Surrogate-model predictions

B2 VTc(110) deposited on orthorhombic Zr$_3$AlN(001)
functional: ML-estimated r²SCAN+rVV10
W$_{sep}$: 4.1 J/m^2

tetragonal Fe$_2$B(001) deposited on monoclinic HfO$_2$(10-1)
functional: ML-estimated r²SCAN+rVV10
remark: this method failed a lab check: work of separation
W$_{sep}$: 1.7 J/m^2

hexagonal C(0001) deposited on cubic Cu$_3$Au(111)
functional: ML-estimated r²SCAN+rVV10
W$_{sep}$: 0.4 J/m^2

L12 Ni$_3$Si(100) deposited on orthorhombic ZrPtGe(100)
functional: ML-estimated r²SCAN+rVV10
W$_{sep}$: 4.3 J/m^2

tetragonal LaOF(101) deposited on cubic GaAs(111)A
functional: ML-estimated r²SCAN+rVV10
W$_{sep}$: 1.1 J/m^2

hexagonal Pd$_2$Ge(10-10) deposited on cubic MgAu(110)
functional: ML-estimated r²SCAN+rVV10
W$_{sep}$: 2.3 J/m^2

γ′-Cu$_3$Al(100) deposited on ε-GaSe(0001)
functional: ML-estimated r²SCAN+rVV10
remark: this method failed a lab check: work of separation
W$_{sep}$: 0.3 J/m^2

Rh(111) on a Ta$_2$O$_5$(100) substrate
functional: ML-estimated r²SCAN+rVV10
remark: this method failed a lab check: a work of adhesion's change between two substrates
W$_{sep}$: 1.3 J/m^2

monoclinic TiS$_3$(10-1) deposited on rhombohedral SrCN$_2$(01-12)
functional: ML-estimated r²SCAN+rVV10
W$_{sep}$: 0.5 J/m^2

rhombohedral CuInO$_2$(01-12) deposited on hexagonal Si$_3$N$_4$(11-20)
functional: ML-estimated r²SCAN+rVV10
W$_{sep}$: 1.5 J/m^2

Fm-3m Ir(100) on Pm-3m BaSnO3(110)
functional: ML-estimated r²SCAN+rVV10
remark: this method failed a lab check: work of separation
W$_{sep}$: 2.2 J/m^2

P-6m2 ZrTe(10-11) on Pca21 HfO2(210)
functional: ML-estimated r²SCAN+rVV10
remark: this method failed a lab check: work of separation
W$_{sep}$: 1.8 J/m^2